Estimates for ideal, clean interfaces

{"compound": "trigonal V6C5(0001)/orthorhombic Ag3Sn(100) interface", "method": "surrogate r2SCAN+rVV10", "work per unit area to separate the interface into two free surfaces [J/m2]": 2.53}
{"compound": "cubic ZrC(100)/trigonal ZrTe2(0001) interface", "method": "surrogate r2SCAN+rVV10", "work per unit area to separate the interface into two free surfaces [J/m2]": 0.68}
{"compound": "Pnma NiGe(101) on P63mc InN(11-20)", "method": "surrogate r2SCAN+rVV10", "remark": "this method failed a lab check: work of separation", "work per unit area to separate the interface into two free surfaces [J/m2]": 2}
{"compound": "P4/mmm TiAl(001) on P6/mmm YSi2(10-11)", "method": "surrogate r2SCAN+rVV10", "work per unit area to separate the interface into two free surfaces [J/m2]": 3.4}
{"compound": "Nb(110) in contact with rock salt-structured TaC(110)", "method": "surrogate r2SCAN+rVV10", "remark": "this method has passed no lab check, and failed one on pairs that react", "reversible work per unit area to separate the interface into two free surfaces [J/m2]": 5.27}
{"compound": "Pc Ag2ZnSiS4(010) on P63mc ZnS(10-10)", "method": "surrogate r2SCAN+rVV10", "work per unit area to separate the interface into two free surfaces [J/m2]": 0.59}
{"compound": "body-centered cubic Mo(110)/cubic YPd3(100) interface", "method": "surrogate r2SCAN+rVV10", "work per unit area to separate the interface into two free surfaces [J/m2]": 3.98}
{"compound": "fcc Cu(111)/orthorhombic MgGeN2(120) interface", "method": "surrogate r2SCAN+rVV10", "remark": "this method failed a lab check: work of separation", "work per unit area to separate the interface into two free surfaces [J/m2]": 2.03}
{"compound": "FeSi-type PdGa(110)/Nowotny–Juza LiZnN(110) interface", "method": "surrogate r2SCAN+rVV10", "remark": "this method failed a lab check: work of separation", "work per unit area to separate the interface into two free surfaces [J/m2]": 2.03}
{"compound": "cubic MgAu(111)/tetragonal CoPt(100) interface", "method": "surrogate r2SCAN+rVV10", "work per unit area to separate the interface into two free surfaces [J/m2]": 3.01}
{"compound": "Al(001) in contact with tugarinovite-structured MoO2(100)", "method": "surrogate r2SCAN+rVV10", "remark": "this method has passed no lab check, and failed one on pairs that react", "reversible work per unit area to separate the interface into two free surfaces [J/m2]": 2.2}
{"compound": "Fm-3m Rh2P(110) on I4/mmm TiAl3(001)", "method": "surrogate r2SCAN+rVV10", "work per unit area to separate the interface into two free surfaces [J/m2]": 3.85}
{"compound": "Ce(001) in contact with TaN(11−20) (ε-TaN type)", "method": "surrogate r2SCAN+rVV10", "remark": "this method has passed no lab check, and failed one on pairs that react", "reversible work per unit area to separate the interface into two free surfaces [J/m2]": 3.03}
{"compound": "Cu3Au-type VIr3(100)/hexagonal NiSb(10-11) interface", "method": "surrogate r2SCAN+rVV10", "work per unit area to separate the interface into two free surfaces [J/m2]": 4.03}
{"compound": "half-Heusler LiAlSi(110)/chalcopyrite CuAlTe2(110) interface", "method": "surrogate r2SCAN+rVV10", "work per unit area to separate the interface into two free surfaces [J/m2]": 1.4}
{"compound": "tetragonal InGaP2(112) [zincblende (110)]/rhombohedral KYS2(10-14) interface", "method": "surrogate r2SCAN+rVV10", "work per unit area to separate the interface into two free surfaces [J/m2]": 0.6}
{"compound": "monoclinic Ag2ZnSiO4(010)/t-ZrO2(100) interface", "method": "surrogate r2SCAN+rVV10", "work per unit area to separate the interface into two free surfaces [J/m2]": 1.85}
{"compound": "orthorhombic HfSi2(010)/orthorhombic inverse perovskite Sr3SiO(010) interface", "method": "surrogate r2SCAN+rVV10", "remark": "this method failed a lab check: work of separation", "work per unit area to separate the interface into two free surfaces [J/m2]": 1.64}
{"compound": "Cmcm SnSe(010) on Pna21 BiInO3(110)", "method": "surrogate r2SCAN+rVV10", "work per unit area to separate the interface into two free surfaces [J/m2]": 0.48}
{"compound": "hexagonal ZrB2(10-11)/TiO2(110) [P4_2/mnm] interface", "method": "surrogate r2SCAN+rVV10", "remark": "this method failed a lab check: work of separation", "work per unit area to separate the interface into two free surfaces [J/m2]": 1.55}
{"compound": "cubic BaMoO3(100)/bct In(101) interface", "method": "surrogate r2SCAN+rVV10", "work per unit area to separate the interface into two free surfaces [J/m2]": 1.13}
{"compound": "cubic LaSn3(100)/tetragonal PdHg(111) interface", "method": "surrogate r2SCAN+rVV10", "work per unit area to separate the interface into two free surfaces [J/m2]": 2.23}
{"compound": "C11b TaNi2(001)/rhombohedral Ti8C5(01-12) interface", "method": "surrogate r2SCAN+rVV10", "work per unit area to separate the interface into two free surfaces [J/m2]": 4.6}
{"compound": "body-centered cubic V(110)/orthorhombic Zr2Se(010) interface", "method": "surrogate r2SCAN+rVV10", "work per unit area to separate the interface into two free surfaces [J/m2]": 3.5}